# Estimates from a network trained on simulations

| crystal | space group | method | Froehlich coupling parameter of the electron polaron |
|---|---|---|---|
| trigonal AsGeSe3 | P-31m | ML-r2SCAN+rVV10 and r2SCAN | 0.56 |
| monoclinic RaSO3 | P21/m | ML-r2SCAN | 5.7 |
| KAlSiS4 | I-4 | ML-r2SCAN+rVV10 and r2SCAN | 2.90 |
| Ba6Zn4Co2O15 | I41/amd | ML-r2SCAN | 3.67 |
| orthorhombic MgSc2Te4 | Pnma | ML-r2SCAN | 1.03 |
| rhombohedral Li6SeO6 | R-3 | ML-r2SCAN | 2.58 |
| As2Si3O9 | P63/m | ML-r2SCAN+rVV10 and r2SCAN | 3.02 |
| orthorhombic TeO3 | Cmcm | ML-r2SCAN | 1.36 |
| Al2CdO4 | I41/a | ML-r2SCAN | 1.76 |
| C12H14N2O2 | P-1 | ML-r2SCAN+rVV10 and r2SCAN | 3.08 |
| ZnSiP2 | P-4m2 | ML-r2SCAN | 0.149 |
| cubic YLuPt2O7 | Fd-3m | ML-r2SCAN | 1.75 |